compound & symmetry & case & theory & remark & result \\
\hline
Bi(0001) on La2SiO5(−101) (X1 oxyorthosilicate structure) & - & - & ML-r²SCAN+rVV10 with HSE06 band edges & - & φ_Bn 3.26 eV \\
GaAs0.0625Sb0.9375/MgSe0.6875Te0.3125 on Hg0.4375Mg0.5625Se(110) & - & - & ML-HSE06 with spin–orbit coupling & this method failed a lab check & conduction band offset (MgSe0.6875Te0.3125 relative to GaAs0.0625Sb0.9375) 0.38 eV \\
Fm-3m PrN(100) on I-42m Ag2ZnSnS4(001) & - & - & ML-r²SCAN+rVV10 & this method failed a lab check & separation work 1.00 J/m² \\
Si0.1875Ge0.8125/Si0.65625Ge0.34375 on Si0.5Ge0.5(001) & - & - & ML-HSE06 with spin–orbit coupling & this method failed a lab check & conduction band offset (Si0.65625Ge0.34375 relative to Si0.1875Ge0.8125) -0.33 eV \\
Ac2NTe & P4/nmm, no. 129 & - & ML-r2SCAN & - & G-modulus 23.9 GPa \\
LaCeNi2P2Ir6 & P6/mmm, no. 191 & - & ML-r2SCAN & - & predicted E_gap 0.00 eV \\
melt-quenched amorphous 49.1Ta2O5·39.6La2O3·11.3HfO2 & - & - & ML-r2SCAN & a learned potential made the glass & ε_s 20.7 \\
HfPdSb & Pnma & (010) surface & ML-r2SCAN & - & F adsorption energy (r2SCAN) -2.44 eV \\
GaN(000-1) contacted by Ca3Au & - & - & ML-r2SCAN & - & interfacial energy 0.69 J/m² \\
Mg2ZnAg2GeSe6 & P21/c, no. 14 & - & ML-PBEsol & - & G-modulus 14.0 GPa \\
Y5Ir3 (10-12) & P63/mcm, no. 193 & - & ML-r2SCAN & - & surface energy per unit area 1.09 J/m² \\
Ti20Cr2W3O55 & Fmm2 & - & ML-r²SCAN+rVV10 and HSE06 & - & clamped-ion dielectric permittivity ε(∞) 5.53 \\
RaCu2O3 & I41/amd, no. 141 & - & ML-r²SCAN+U & - & predicted E_gap 1.42 eV \\
Rb10P2Po3 & Cmmm, no. 65 & - & ML-r2SCAN & - & bulk modulus K 12.2 GPa \\
Hg2Ni2O7 & Fd-3m, no. 227 & - & ML-r2SCAN & - & predicted E_gap 0.00 eV \\
hexagonal TaB2(10-12)/tetragonal Ba2CaWO6(001) stack, lattice match 3 & - & - & ML-r²SCAN+rVV10 & this method failed a lab check & separation work 2.29 J/m² \\